Bi4O5Br2 (P21)
functional: ML-r2SCAN meta-GGA
optical dielectric constant calculated with r2SCAN: 5.16

Mg2 Rb1 S4 V1 (Ama2, No. 40), Mg_{Rb}, Δμ at the growth limit of lowest defect ΔH_f
functional: ML-r²SCAN with HSE06 band edges
remark: further charges may be stable
formation energy with the Fermi level at midgap: 1.43 eV

La1 Mn1 O6 Ru1 Sr1 (Pc, No. 7)
functional: ML-r²SCAN+U
orientation-averaged linear expansion coefficient α(300 K): 9.3 ppm/°C

Al-Mg-Sn-O glass (cation ratio Al:Mg:Sn = 83:11:6)
functional: ML-r²SCAN+rVV10
remark: a learned potential made the glass
E: 156 GPa

β-Al0.5Ga1.5O3/β-Al1.25In0.25Ga0.5O3 on β-In0.5Ga1.5O3(010)
functional: an ML model of a dielectric-dependent hybrid with spin–orbit coupling
remark: this method failed a lab check
VBM of the first layer relative to the second layer: 0.25 eV

silicon lanthanum phosphorus hafnium oxide glass (Si0.44La0.34P0.14Hf0.08O1.9)
functional: ML-r2SCAN meta-GGA
remark: a learned potential made the glass
low-frequency dielectric constant: 11.0

Mn2 O2 Se2 Ti1 (P6_422, No. 181)
functional: ML-r²SCAN+rVV10
estimated band-gap energy: 0.42 eV

Ni1 O3 Sn1 (R3c, No. 161), neutral Va_{Ni}, nickel chemical potential at its upper limit
functional: ML-r²SCAN+U
ΔE_f: 5.12 eV

O8 Ti1 Y3 (P2_1/m, No. 11)
functional: ML-r²SCAN, quasi-harmonic to first order
r2SCAN-calculated average linear thermal expansivity at T = 300 K: 7.6 ppm/°C

I4/m Hf5Te4(100) grown on R-3m NaInS2(10-14)
functional: ML-r²SCAN+rVV10
remark: this method failed a lab check
work of separation W_sep: 0.41 J/m2

ZrCrP2 (Pnma), (111) surface
functional: ML-r2SCAN meta-GGA
E_vac − E_F: 4.12 eV

Sb-Te-Se-As glass (33 at.% Te, 28 at.% Se and 5 at.% As, balance Sb)
functional: an ML model of a learned potential
mass density ρ_m: 5.58 g/cc

Sb(0001) on LiTaO3(10−10) (lithium niobate structure)
functional: ML-r²SCAN+rVV10 with HSE06 band edges
Schottky barrier to the conduction band: 1.78 eV

Ni38TeO40 (Cm)
functional: ML-r²SCAN+U
compression modulus: 202 GPa

Ru3 Sr1 Zn14 (P3m1, No. 156)
functional: ML-r2SCAN meta-GGA
plasma energy: 2.90 eV

Al2 Hg1 Se4 (I-4, No. 82)
functional: ML-DD-r²SCANH with spin-orbit coupling
estimated band-gap energy: 2.73 eV